ML estimates for materials that may not exist (not first-principles results)

[ML-r²SCAN] LiZn(SeO4)F [Pnma]: Fröhlich α (electrons) = 2.9
[ML-r²SCAN] O8Ta2Te [C2/m]: Fröhlich α (electrons) = 2.3
[ML-r²SCAN] calcium tin phosphide (CaSn2P2) [P42mc]: Fröhlich α (electrons) = 0.5
[ML-r²SCAN] Cd3O14Si4Sr3 [Cm]: Fröhlich α (electrons) = 2.7
[ML-r²SCAN+rVV10 and r²SCAN] Sc3InS6 [R3m]: Fröhlich α (electrons) = 1.2
[ML-r²SCAN+rVV10 and r²SCAN] rubidium lead iodide (RbPb2I5) [I4/mcm]: Fröhlich α (electrons) = 3.3
[ML-r²SCAN+rVV10 and r²SCAN] mercury magnesium sulfide (HgMg2S3) [Cc]: Fröhlich α (electrons) = 1.0
[ML-r²SCAN+rVV10 and r²SCAN] ordered Mg0.5Zn0.5Te [I-42d]: Fröhlich α (electrons) = 0.4
[ML-r²SCAN] strontium aluminum oxide (Sr2Al2O5) [P21/c]: Fröhlich α (electrons) = 2.5
[ML-r²SCAN] K13ReBi3O14 [P213]: Fröhlich α (electrons) = 7
[ML-r²SCAN] LaNd2N3O9 [P3m1]: Fröhlich α (electrons) = 8
[ML-r²SCAN] BaNOY [Pca21]: Fröhlich α (electrons) = 1.8